Neural-network predictions for materials that may not exist (not first-principles results).

As1 Pd5 Tl1 in P4/mmm; ML-r2SCAN+rVV10; estimated bandgap: 0.00 eV
Nb2 Ta3 Zn3 in P6<sub>3</sub>/mcm; ML-r2SCAN; estimated bandgap: 0.00 eV
calcium cyanamide in Cmce; ML-r2SCANh; estimated bandgap: 4.72 eV
Cu1 Hf2 O5 in P-6m2; ML-r2SCAN; estimated bandgap: 0.06 eV
Ge3 N4 Sc2 in P2<sub>1</sub>/m; ML-r2SCAN; estimated bandgap: 0.00 eV
Pt8Al2Ge in C2/m; ML-r2SCAN; estimated bandgap: 0.00 eV
Be1 Br6 Ge1 Rb2 in R3; ML-r2SCAN+rVV10; estimated bandgap: 3.38 eV
Br2 Hf1 I4 Tl2 in C2/m; ML-r2SCAN+rVV10; estimated bandgap: 2.60 eV